Predictions of a model fitted to DFT for materials that may not exist.

| formula | symmetry | system | functional | remark | result |
|---|---|---|---|---|---|
| cubic zinc sulfide (100) grown on tetragonal silver indium telluride (110) | - | - | ML-r²SCAN+rVV10 | this method failed a lab check | work of separation 0.60 J/m² |
| monoclinic ordered Cd0.5Mg0.5GeO3 | #15 | Sb_Ge | ML-HSE06 | further charges may be stable | transition level above valence band (+1/0) 3.25 eV |
| monoclinic ZnBeGe2N4 | #7 | - | ML-r²SCAN | - | static permittivity 9.7 |
| monoclinic CuMgAs2O7 | #14 | (001) face, from the bulk band edges | ML-HSE06 | - | ionization potential 9.06 eV |
| rhombohedral InCd2Cr3S8 | #166 | - | ML-r²SCAN and HSE06 | - | electronic permittivity 7.04 |
| lanthanum disilicide on a SiGe(110) substrate | - | - | ML-r²SCAN with HSE06 band edges | this method failed a lab check | electron barrier 0.84 eV |
| Bi2MnIrO8 | Cmmm | - | ML-HSE06 | - | estimated band gap 0.00 eV |
| β-AlIn0.25Ga0.75O3/β-(In0.25Ga0.75)2O3 interface, pseudomorphic on β-Al1.25In0.25Ga0.5O3(001) | - | - | an ML model of a dielectric-dependent hybrid + spin-orbit coupling | this method failed a lab check | electron barrier from the first layer into the second -0.91 eV |
| a-Si–B–Al–O–N (28.9 at.% Si, 7.9 at.% B, 2.8 at.% Al, 33.9 at.% O and 26.6 at.% N) | - | - | ML-r²SCAN+rVV10 | a learned potential made the glass | formation energy -1.98 eV/atom |
| tetragonal ordered GaAs0.5P0.5 | #115 | P_Ga, growth conditions giving the lowest defect formation energy | ML-r²SCAN+rVV10 with HSE06 band edges | further charges may be stable | formation energy with Fermi level in mid gap 2.09 eV |
| rhombohedral DyCuO2 | #166 | N_O | an ML model of the study of a defect (r²SCAN, against HSE06's band edges, with one trapped carrier's self-interaction removed) | further charges may be stable | defect's formation energy in mid-gap, under the growth that favours it 3.69 eV |
| tetragonal ScGa2Ge | #119 | (111) face | ML-r²SCAN | - | surface energy 1.03 J/m² |